* Y8Ni2AgAu6 in Amm2, #38: ML-r²SCAN bulk modulus K 87 GPa
* Li3YAs2 in P-3m1: ML-r²SCAN bulk modulus K 58 GPa
* Ga19Sb15P4 in R3, #146: ML-r²SCAN bulk modulus K 58 GPa
* Cs6BaPb8 in Pa-3: ML-r2SCAN+rVV10 bulk modulus K 12.1 GPa